AuAl$_2$(111)/1L-PbI$_2$ contact by ML-r2SCAN+rVV10 => work of separation without relaxation 0.26 J m-2